Surrogate-model predictions

formula	method	remark	result
Pt3Sn(111) on C(110) (diamond structure)	estimated r²SCAN+rVV10	this method failed its lab check	interfacial cleavage energy 3.1 J m-2
ZnSnSb2(110) covered by Ni(111)	estimated r²SCAN+rVV10	this method failed a lab check: work of separation	work of separation (WoS) 2.1 J m-2
Ru(0001)/BeAl2O4(101) interface	estimated r²SCAN+rVV10	this method failed a lab check: a work of adhesion's change between two substrates	interfacial cleavage energy 1.5 J m-2
Sr2GeSe4(010) covered by Cu2CdGeTe4(110)	estimated r²SCAN+rVV10	-	work of separation (WoS) 0.6 J m-2
I41/a SrWO4(101) on Fm-3m NaCl(100)	estimated r²SCAN+rVV10	-	work of separation (WoS) 0.4 J m-2
4H SiC(0001)A covered by Cs2GeF6(111)	estimated r²SCAN+rVV10	-	work of separation (WoS) 0.7 J m-2
P4132 Ta3Al2C(100) on Fm-3m Rb2PtCl6(100)	estimated r²SCAN+rVV10	this method failed a lab check: work of separation	work of separation (WoS) 0.8 J m-2
TbHg(111) covered by NdCd(111)	estimated r²SCAN+rVV10	-	work of separation (WoS) 2.9 J m-2